crystal, symmetry, theory, remark, result
Hf3Mn8In, "P3m1, trigonal", ML-DFT-r2SCAN, -, interband ε2 (3 eV) 15.0
NiZr(BO3)2, "R-3, rhombohedral", ML-r²SCAN+U shifted to the HSE06 gap, -, birefringence at 589 nm 0.083
amorphous Si81Co19 oxynitride with 13% N, -, ML-r²SCAN+rVV10, a learned potential made the glass, mean bond length 1.707 Å
BaPd3S4, "Pm-3n, cubic", ML-DFT-r2SCAN, -, Debye temperature of the mean phonon frequency 384 K